Formula & Method & Remark & ΔV$_{th}$ [V] \\
\hline
amorphous SiO2/HfO2 with an oxide layer of 75% Yb and 25% Ce & ML-r2SCAN & a learned potential made the glass; this method failed a lab check; the HfO2 is largely crystalline & -0.298 \\